Machine-learning estimates, not calculations

1. zinc-blende GaAs (F-43m), Zn on Ga's site next to interstitial Mn: ML-estimated DFT-HSE06 binding energy of the complex (positive if bound) for Zn_Ga⁻ + Mn_i²⁺ → (Zn_Ga–Mn_i)⁺ 0.87 eV
2. α-quartz SiO2 (P3_221, trigonal), complex of a strontium dopant on a silicon site and a nitrogen dopant on an oxygen site: surrogate DFT-HSE06 binding energy of the complex (positive if bound) for neutral defects 2.66 eV
3. theta-Al2O3 (C2/m), Ga on Al's site next to interstitial Li: ML-DFT-HSE06 binding energy of the complex (positive if bound) for EF = Ev + Eg/2 0.03 eV
4. HfZrO4 (Pc, monoclinic), complex of antisite zirconium on the oxygen sublattice and a zinc dopant on a hafnium site, chemically ordered alloy: ML-DFT-HSE06 binding energy of the complex (positive if bound) for neutral defects 7.9 eV
5. 4H-SiC, complex of a zinc dopant on a silicon site and a beryllium dopant on a silicon site: surrogate DFT-HSE06 binding energy of the complex (positive if bound) for Be_Si⁻ + Zn_Si⁰ → (Be_Si–Zn_Si)⁻ 0.42 eV
6. InGaZnO4 (P2/m, monoclinic), complex of antisite zinc on the gallium sublattice and a sodium dopant on a zinc site, chemically ordered alloy: estimated DFT-HSE06 binding energy of the complex (positive if bound) for neutral defects 0.25 eV
7. GaN, complex of a gallium vacancy and an indium dopant on a gallium site: surrogate DFT-HSE06 binding energy of the complex (positive if bound) for neutral defects 0.11 eV
8. Si, complex of a substitutional rhenium dopant and a substitutional aluminum dopant: ML-predicted DFT-HSE06 binding energy of the complex (positive if bound) for Al_Si⁻ + Re_Si⁺ → (Al_Si–Re_Si)⁰ 0.84 eV
9. β-Si3N4, complex of oxygen at an interstitial site and a zirconium dopant on a silicon site: ML-estimated DFT-HSE06 binding energy of the complex (positive if bound) for neutral defects 0.95 eV
10. hexagonal BN, complex of an yttrium dopant on a boron site and a carbon dopant on a boron site: surrogate DFT-HSE06 binding energy of the complex (positive if bound) for n-type limit, EF = Ec 1.13 eV
11. AlN, complex of a lanthanum dopant on an aluminum site and an arsenic dopant on a nitrogen site: estimated DFT-HSE06 binding energy of the complex (positive if bound) for As_N²⁺ + La_Al⁰ → (As_N–La_Al)²⁺ 0.96 eV
12. rutile TiO2 (P4_2/mnm, tetragonal), complex of a carbon dopant on a titanium site and a carbon dopant on an oxygen site: surrogate DFT-HSE06 binding energy of the complex (positive if bound) for C_O⁴⁺ + C_Ti⁰ → (C_O–C_Ti)⁴⁺ 3.08 eV